Rough figures, taken from calculations and perturbed at random.

For the valence band discontinuity ΔE_v (positive if higher in MgF₂) for a magnesium fluoride (110)/niobium pentoxide (100) junction, the approximate r2SCAN+rVV10 with HSE06 band edges value is -1.90 eV.
According to approximate r2SCAN (VASP, relaxed, k points: 4), the ΔE_seg (bulk reference) for the arsenic impurity occupying germanium site 3 in plane 5, surrounded by 2 Ge and 2 Si, at an amorphous Ti₀.₅₀(Si,Ge)0.50 contact on Si₀.₅Ge₀.₅ (sample 22) equals about -0.27 eV.
Property: complex binding energy (N_O′ + Sc_Hf′ -> (N_O–Sc_Hf)′′, positive = bound); system: N on O's site next to Sc on Hf's site in HfO2 (Pca21); approximate PBE0 value: about 0.08 eV.
The entry for Al on Si's site next to Al on Si's site in Si2N2O (Cmc21) records the approximate DFT-HSE06 complex binding energy (E_F at midgap, positive = bound) as -0.9 eV.
Using approximate dielectric-dependent hybrid+SOC, we find that the valence band discontinuity ΔE_v (positive if higher in β-Al₁.₅Ga₀.₅O₃) for the interface of β-Ga₀.₅Al₁.₅O₃ with β-Ga₀.₇₅Al₁.₂₅O₃ on β-Al₁.₅Ga₀.₅O₃(001) (remark: this method failed a lab check: barrier for holes) is about -0.1 eV.
Applied to the Y-F pair (Y_Ca–Fᵢ) in CaF₂ (calcium fluoride) (Fm3̄m), approximate PBE0 gives the complex binding energy (Y_Ca• + Fᵢ× -> (Y_Ca–Fᵢ)•, positive = bound) as 0.06 eV.
Checked the approximate r2SCAN+rVV10 work of adhesion W_adh for rigid separation for monolayer SnS2 on NbC(100) (remark: the sheet didn't stay whole) and got 1.40 J/m2.
For crystalline HfTi on amorphous ZrO2 with 4.5 O/nm² between them (remark: a learned potential made the glass; doubtful), the barrier height Φ_Bp at the approximate r2SCAN with HSE06 band edges level of theory is 4.3 eV.
The approximate DFT-r2SCAN number for the E_m in the (0 0 1) plane of interstitial K (Kᵢ) diffusion in wurtzite zinc(II) oxide (P6₃mc, q = +1) is 0.21 eV.
In this work, the impurity segregation energy (interface minus bulk In₀.₅Al₀.₅As) for cadmium incorporated on aluminum, gallium or indium sites at the interface between In₀.₅Al₀.₅As and the In₀.₅Ga₀.₅As(001) substrate (1.44×10¹⁴ cm⁻²) at the approximate DFT-HSE06 level is -0.1 eV.
Next is an indium antimonide (110)/HoNiSb(110) junction (remark: 4f levels left out), where approximate r2SCAN+rVV10 with HSE06 band edges puts the valence band discontinuity ΔE_v (positive if higher in InSb) at about -0.08 eV.
Our approximate HSE06+SOC estimate of the valence band discontinuity ΔE_v (positive if higher in Zn₀.₁₈₇₅Cd₀.₅₆₂₅Mg₀.₂₅S₀.₉₃₇₅Te₀.₀₆₂₅) for Zn0.1875Cd0.5625Mg0.25S0.9375Te0.0625/CdS on MgS0.8125Te0.1875(001) is about 0.4 eV.
Based on approximate DFT-r2SCAN, the impurity segregation energy (interface minus bulk GaAs) for Al- or Ga-site Mn at the Al₀.₂₅Ga₀.₇₅As-on-GaAs(001) interface (1.56×10¹⁴ cm⁻²) is estimated at 0.0 eV.
The predicted segregation energy relative to bulk germanium for substitutional Zn on the Ge site at the GaAs/Ge(110) interface (1.46×10¹⁴ cm⁻²), using approximate DFT-HSE06, is about -0.23 eV.
When interstitial Li (Liᵢ) diffusion in zinc-blende cadmium telluride (F4̄3m, q = +1) is treated with approximate DFT-HSE06, the energy barrier for three-dimensional migration is about 0.4 eV.
